These calculated values have been blurred a little, so none is exact.

This section concerns nitrogen substituting for oxygen in tetragonal GeO$_{2}$, whose metastable (3+/2+) triple donor level above the valence band in approximate PBE0 is about 1.05 eV.
If you need the metastable acceptor ionization energy (0/1-) for a missing silicon atom in α-quartz SiO$_{2}$ (No. 154), approximate PBE0 gives about 4.10 eV.
Using approximate DFT (r2SCAN), we find that the metastable acceptor ionization energy (0/1-) for a missing oxygen atom complexed with a hydrogen interstitial defect in bromellite (BeO) is 6.4 eV.
Estimated metastable (3+/2+) triple donor level above the valence band for carbon substituting for oxygen complexed with gallium substituting for silicon in α-quartz SiO$_{2}$ (No. 154) (remark: C_O–Ga_Si(+3) can rearrange into a lower defect; C_O–Ga_Si(+3) may not be converged; C_O–Ga_Si can rearrange into a lower defect; the host may rearrange around C_O–Ga_Si(+3)) (approximate DFT (r2SCAN)): about 1.2 eV.
The approximate hybrid DFT (HSE06) metastable acceptor ionization energy (0/1-) for scandium substituting for hafnium complexed with scandium substituting for hafnium in ferroelectric orthorhombic HfO$_{2}$ is about 1.96 eV.
Approximate DFT (r2SCAN) | hafnium substituting for zirconium complexed with magnesium substituting for zirconium in monoclinic ZrO$_{2}$ (No. 14) | metastable acceptor ionization energy (0/1-) | about 0.74 eV
For niobium substituting for hafnium complexed with a nitrogen interstitial defect in monoclinic HfO$_{2}$ (remark: Nb_Hf–N_i can rearrange into a lower defect), we find the approximate DFT (r2SCAN) metastable (1+/0) donor level above the valence band to be 1.42 eV.
The approximate PBE0 prediction for the metastable (2+/1+) double donor level above the valence band of Mg on Si's site next to S on O's site in α-quartz SiO2 (P3221) (remark: Mg_Si–S_O(+1) may not be converged) is 2.85 eV.
Our approximate hybrid DFT (HSE06) estimate of the metastable (2+/1+) double donor level above the valence band for calcium substituting for hafnium complexed with sulfur substituting for oxygen in monoclinic HfO$_{2}$ (No. 14) is about 2.83 eV.
The approximate DFT (r2SCAN) data give the metastable (1+/0) donor level above the valence band for magnesium substituting for titanium complexed with a hydrogen interstitial defect in anatase (TiO$_{2}$) (remark: the host may rearrange around Mg_Ti–H_i(+1)) as about 0.28 eV.
Based on approximate PBE0, the metastable (3+/2+) triple donor level above the valence band for nitrogen substituting for oxygen complexed with titanium substituting for hafnium in HfO$_{2}$ (No. 29) is estimated at about 2.55 eV.
Approximate hybrid DFT (HSE06) | nitrogen substituting for oxygen complexed with zirconium substituting for lanthanum in hexagonal La$_{2}$O$_{3}$ (No. 164) | metastable (3+/2+) triple donor level above the valence band | about 2.39 eV
Turning to fluorine substituting for oxygen complexed with nitrogen substituting for oxygen in HfZrO$_{4}$ (No. 7, ordered alloy phase), the approximate DFT (r2SCAN) metastable (3+/2+) triple donor level above the valence band amounts to 1.03 eV.
